At the ML-r2SCAN level, CeNi3Mn4O12 in Im-3 shows a maximum local moment m_max of 2.98 μ_B. According to ML-r²SCAN+U+rVV10, C3H7SrNS6 in Pna21 has a predicted volume deformation potential of the minimum direct band gap of 1.26 eV. At the ML-r2SCAN level, Au6AlO2 in C2 shows a total density of states (TDOS) at EF of 0.175 per eV per atom. According to ML-r²SCAN+rVV10, P2Te in C2/m has an Im ε_inter at ħω = 2 eV of 8.2.